ML estimates for real and hypothetical materials (not first-principles results)

When Ga₂O₃ (100) (C2/m) covered by SrF₂ (110) (Fm3̄m), lattice match 2 is calculated with ML-r2SCAN+rVV10 with HSE06 band edges, the valence-band edge of SrF₂ above that of Ga₂O₃ is -2.04 eV.
When the (100) surface of Ca3Fe2TiO8 (P21) is calculated with ML-r2SCAN+U+rVV10, the ionization potential (IP) is 5.71 eV.
We ran ML-r2SCAN meta-GGA on a dilute Rh impurity in fcc scandium and found that its solution energy E_sol (elemental solute reference) is -1.47 eV.
When a V₅Si₃ contact on 4H-SiC (0001) is calculated with ML-r2SCAN with HSE06 band edges (remark: this method failed a lab check), the electron Schottky barrier is 1.25 eV.
When a (101̄4)-oriented surface of Ta₄C₃ (R3̄m) is calculated with ML-r2SCAN meta-GGA, the work function φ is 3.68 eV.
We ran ML-r2SCAN meta-GGA on crystalline HfTaN2 on amorphous Al2O3 with 4.5 O/nm² between them (remark: a learned potential made the glass; this method failed a lab check) and found that its Φ_m,eff is 4.50 eV.
We ran ML-r2SCAN meta-GGA on Zn2HfO4 (Pnma) (remark: without LO-TO splitting) and found that its highest-frequency Γ mode without LO–TO splitting is 758 cm-1.
We ran ML-r2SCAN+rVV10 on Cu(111) on MoSi2(001) (molybdenum disilicide structure) (remark: this method failed a lab check) and found that its work of separation is 3.31 J/m².
We ran ML-r2SCAN meta-GGA on the (011) surface of BNbO4 (P-1) (from the bulk band edges) and found that its ionization potential (IP) is 7.95 eV.
We ran ML-r2SCAN with HSE06 band edges on a HfMo₂ contact on InP (100) (remark: this method failed a lab check) and found that its electron Schottky barrier is 0.31 eV.
When NiO (100) (Fm3̄m) covered by WSe₂ (0001) (P6₃/mmc) is calculated with ML-r2SCAN+rVV10 with HSE06 band edges, the valence-band edge of WSe₂ above that of NiO is 0.71 eV.
We ran ML-r2SCAN meta-GGA on Ca₂PtGa₈ (P4/mmm) and found that its B_0 is 66 GPa.